Machine-learning estimates, not calculations

Calculations on the ZrB2(11-20) (P6/mmm)/CdP2(100) (Pna2_1) interface with estimated r2SCAN+rVV10 (remark: this method failed a lab check: work of separation) yield a work of separation of 1.9 J/m².

With estimated r2SCAN+rVV10, we obtain for the NiSb2(010) (Pnnm)/LaN(100) (Fm-3m) interface (remark: this method failed a lab check: work of separation) a work of separation of 1.1 J/m².